Estimates for ideal, clean interfaces

Task: estimate the estimated r²SCAN+rVV10 result for cubic BaZrO3(110) with a tetragonal Cu2CdSiTe4(110) overlayer.
Answer: work of separation 0.82 J/m²

Task: estimate the estimated r²SCAN+rVV10 result for I4/mmm Sr4P2O(001) on Aea2 Si2CN4(100).
Answer: work of separation 1.15 J/m²